ML-r²SCAN gives amorphous Ta2O5-ZrO2-Y2O3-Sc2O3 (molar ratio 28.1:43.8:17.2:10.9) (remark: a learned potential made the glass) a static dielectric constant of 21.
ML-r²SCAN predicts that amorphous Sb86Ga14 oxide (remark: a learned potential made the glass) has a static dielectric constant of 14.
ML-r²SCAN predicts that amorphous SiO2-Na2O-Y2O3-CaO (molar ratio 79.5:7.4:6.2:6.8) (remark: a learned potential made the glass) has a static dielectric constant of 6.2.
ML-r²SCAN predicts that amorphous SnO2-Ga2O3-In2O3 (14 mol% Ga2O3 and 13.4 mol% In2O3, balance SnO2) (remark: a learned potential made the glass) has a static dielectric constant of 14.
ML-r²SCAN predicts that amorphous In70Zn12As11Se7 oxide (remark: a learned potential made the glass) has a static dielectric constant of 15.
ML-r²SCAN gives amorphous In31As8Te61 (remark: a learned potential made the glass) a static dielectric constant of 23.
ML-r²SCAN gives amorphous SiO2-ZrO2-HfO2 (molar ratio 65:27:8) (remark: a learned potential made the glass) a static dielectric constant of 7.4.
ML-r²SCAN predicts that amorphous La2O3-HfO2-ZrO2 (molar ratio 30.7:53.6:15.7) (remark: a learned potential made the glass) has a static dielectric constant of 23.